Machine-learning estimates, not calculations

{"compound": "La(111) (Fm-3m) on TiSi2(010) (Fddd)", "method": "estimated r²SCAN+rVV10", "ideal work of separation [J/m2]": 2.69}
{"compound": "BaCeO3(001) (Pnma) on TlI(001) (Cmcm)", "method": "estimated r²SCAN+rVV10", "ideal work of separation [J/m2]": 0.77}
{"compound": "Pm-3m TiRu(111) on Pnnm Zr2Se(010)", "method": "estimated r²SCAN+rVV10", "ideal work of separation [J/m2]": 3.88}
{"compound": "Pmmn Cu3Sn(021) on I4/mmm Pa(110)", "method": "estimated r²SCAN+rVV10", "ideal work of separation [J/m2]": 3.08}
{"compound": "Re(10-10) (P6_3/mmc) on BeO(0001)A (P6_3mc)", "method": "estimated r²SCAN+rVV10", "remark": "this method failed a lab check: work of separation", "ideal work of separation [J/m2]": 2.61}
{"compound": "I-42d CuAlSe2(110) on P63mc PbI2(0001)", "method": "estimated r²SCAN+rVV10", "ideal work of separation [J/m2]": 0.2}
{"compound": "Sm(0001) (P6_3/mmc) on Ir4Si5(10-1) (P2_1/m)", "method": "estimated r²SCAN+rVV10", "ideal work of separation [J/m2]": 3.63}
{"compound": "Im-3m Na(111) on Fm-3m Pd(111)", "method": "estimated r²SCAN+rVV10", "ideal work of separation [J/m2]": 2.01}
{"compound": "V5Si3(110) (I4/mcm) on Ni2B(101) (I4/mcm)", "method": "estimated r²SCAN+rVV10", "ideal work of separation [J/m2]": 5.14}
{"compound": "NiSb2(010) (Pnnm) on Ba4Sb2O(101) (I4/mmm)", "method": "estimated r²SCAN+rVV10", "remark": "this method failed a lab check: work of separation", "ideal work of separation [J/m2]": 0.95}
{"compound": "P63/mcm Hf5Ge3(10-10) on P21/m Bi2In4S9(001)", "method": "estimated r²SCAN+rVV10", "remark": "this method failed a lab check: work of separation", "ideal work of separation [J/m2]": 3.24}
{"compound": "Rb2CaH4(001) (I4/mmm) on TiPtSn(100) (F-43m)", "method": "estimated r²SCAN+rVV10", "ideal work of separation [J/m2]": 0.83}
{"compound": "R-3m CsICl2(10-11) on F-43m NbRuSb(110)", "method": "estimated r²SCAN+rVV10", "ideal work of separation [J/m2]": 2.16}
{"compound": "Fm-3m TbN(100) on P21/m TiS3(101)", "method": "estimated r²SCAN+rVV10", "ideal work of separation [J/m2]": 0.91}
{"compound": "P6/mmm YGa2(10-11) on Pnma Cr3C2(001)", "method": "estimated r²SCAN+rVV10", "ideal work of separation [J/m2]": 3.43}
{"compound": "Ru(10-11) (P6_3/mmc) on WP2(010) (Cmc2_1)", "method": "estimated r²SCAN+rVV10", "ideal work of separation [J/m2]": 4}
{"compound": "YCu5(0001) (P6/mmm) on ThN(100) (Fm-3m)", "method": "estimated r²SCAN+rVV10", "ideal work of separation [J/m2]": 2.15}
{"compound": "Fm-3m YH2(111) on Pm-3m ZrRh3(111)", "method": "estimated r²SCAN+rVV10", "ideal work of separation [J/m2]": 2.68}
{"compound": "HfSe3(001) (P2_1/m) on Na2S(110) (Fm-3m)", "method": "estimated r²SCAN+rVV10", "ideal work of separation [J/m2]": 0.34}
{"compound": "MgCu2(100) (Fd-3m) on NbIr(101) (P4/mmm)", "method": "estimated r²SCAN+rVV10", "ideal work of separation [J/m2]": 3.25}
{"compound": "Ru2B3(10-12) (P6_3/mmc) on PdTe(10-11) (P6_3/mmc)", "method": "estimated r²SCAN+rVV10", "ideal work of separation [J/m2]": 2.48}
{"compound": "Pm-3m TiTc(110) on Pmn21 Te2SO7(010)", "method": "estimated r²SCAN+rVV10", "remark": "this method failed a lab check: work of separation", "ideal work of separation [J/m2]": 0.84}
{"compound": "ScB2(0001) (P6/mmm) on Mo2B(211) (I4/mcm)", "method": "estimated r²SCAN+rVV10", "ideal work of separation [J/m2]": 6.08}
{"compound": "CuSbS2(001) (Pnma) on MgI2(0001) (P-3m1)", "method": "estimated r²SCAN+rVV10", "ideal work of separation [J/m2]": 0.23}
{"compound": "Pt(100) (Fm-3m) on TiSb2(101) (I4/mcm)", "method": "estimated r²SCAN+rVV10", "ideal work of separation [J/m2]": 3.85}
{"compound": "Li3As(10-10) (P6_3/mmc) on BaSi2O5(100) (Pnma)", "method": "estimated r²SCAN+rVV10", "ideal work of separation [J/m2]": 0.71}
{"compound": "BaTiF6(10-10) (R-3m) on KPrO2(10-14) (R-3m)", "method": "estimated r²SCAN+rVV10", "ideal work of separation [J/m2]": 0.62}
{"compound": "MnPt(001) (P4/mmm) on CdSnAs2(100) (I-42d)", "method": "estimated r²SCAN+rVV10", "remark": "this method failed a lab check: work of separation", "ideal work of separation [J/m2]": 2.13}
{"compound": "Zr(0001)/LaInO3(010) (orthorhombic perovskite type) stack", "method": "estimated r²SCAN+rVV10", "remark": "this method failed a lab check: a work of adhesion's change between two substrates", "ideal work of separation [J/m2]": 4.11}
{"compound": "CdS(110) (F-43m) on Cu2CdGeTe4(110) (I-42m)", "method": "estimated r²SCAN+rVV10", "ideal work of separation [J/m2]": 0.69}
{"compound": "Pm-3m ZrRh3(100) on Pm-3m LaMg(110)", "method": "estimated r²SCAN+rVV10", "ideal work of separation [J/m2]": 3.8}
{"compound": "Ti(0001) (P6_3/mmc) on ZrIr3(100) (Pm-3m)", "method": "estimated r²SCAN+rVV10", "ideal work of separation [J/m2]": 6.76}